Estimates for ideal, clean interfaces

At the ML-r²SCAN+rVV10 level, tetragonal Nb$_5$Te$_4$(110)/D88 Ti$_5$Si$_3$(10$\bar{1}$0) shows an ideal work of separation of 2.4 J/m². At the ML-r²SCAN+rVV10 level, β′-TaRu(101)/face-centered cubic Ni(111) shows an ideal work of separation of 4.9 J/m². According to ML-r²SCAN+rVV10, K(110) on Sc2Si2O7(110) (thortveitite structure) (remark: this method failed a lab check: a work of adhesion's change between two substrates) has an ideal work of separation of 0.5 J/m². At the ML-r²SCAN+rVV10 level, Immm Nb3B4(001) on R-3m TlSbTe2(0001) (remark: this method failed a lab check: work of separation) shows an ideal work of separation of 1 J/m².